- monolayer GaTe on Ga(010): ML-r²SCAN+rVV10 unrelaxed work of separation W_sep 0.41 J m-2
- orthorhombic Sc₂GeO₅ (Pnma), (210) facet: ML-DFT (r2SCAN) ionization energy 7.14 eV
- ReSi/AlN(0001) stack: ML-r²SCAN with HSE06 band edges (remark: this method failed a lab check) Schottky barrier Φn 2.29 eV
- largely disordered Ca₃Hf on an a-HfO₂ substrate, interfacial oxygen 2 nm⁻²: ML-DFT (r2SCAN) (remark: a learned potential made the glass; this method failed a lab check) EWF 3.34 eV